{"formula": "CaBi2O4 bilayer", "xc": "ML-r²SCAN+rVV10", "remark": "this method failed a lab check", "work of separation [J/m²]": 0.36}
{"formula": "CuSe bilayer", "xc": "ML-r²SCAN+rVV10", "remark": "this method failed a lab check", "work of separation [J/m²]": 0.37}
{"formula": "ZnAsSe3 bilayer", "xc": "ML-r²SCAN+rVV10", "remark": "this method failed a lab check", "work of separation [J/m²]": 0.27}
{"formula": "AlAsS3 bilayer", "xc": "ML-r²SCAN+rVV10", "remark": "this method failed a lab check", "work of separation [J/m²]": 0.26}
{"formula": "ZrTeSe4 bilayer", "xc": "ML-r²SCAN+rVV10", "remark": "this method failed a lab check", "work of separation [J/m²]": 0.27}
{"formula": "Mg2Ga2Se5 bilayer", "xc": "ML-r²SCAN+rVV10", "remark": "this method failed a lab check", "work of separation [J/m²]": 0.25}
{"formula": "LuTe3 bilayer", "xc": "ML-r²SCAN+rVV10", "remark": "this method failed a lab check", "work of separation [J/m²]": 0.39}
{"formula": "BaHBr bilayer", "xc": "ML-r²SCAN+rVV10", "remark": "this method failed a lab check", "work of separation [J/m²]": 0.32}